According to ML-r2SCAN, ZnBr2F8 in I-4 has a ΔHf of -1.32 eV per atom. At the ML-r²SCAN+D4 level, Gd7Ta7Fe2O24 (1-10) in P-1 shows a γ_surf of 1.40 J m⁻². According to ML-r2SCAN, Sc2TiAu3 in Cmmm has a bare plasma frequency ωpl of 4.06 eV. According to ML-r²SCAN+rVV10, Tl5Li4Sc10S20 (100) in Cmcm has an electron work function of 4.93 eV. At the ML-PBEsol+SOC level, LaRu2Be6 in Cmmm shows a ρ(300 K) of 27.9 μΩ cm. At the ML-r2SCAN level, NbRhIrPd in Pmmm shows a ΔHf of -0.49 eV per atom. At the ML-r²SCAN+rVV10 with HSE06 band edges level, a niobium(110) coating on fluorite-structured ceria(111) shows a Schottky barrier height for electrons of 0.67 eV. According to ML-r²SCAN on a learned potential's paths, diffusion of interstitial In in YMgIn in P-62m (path: the easiest) has a barrier height for migration of 0.60 eV.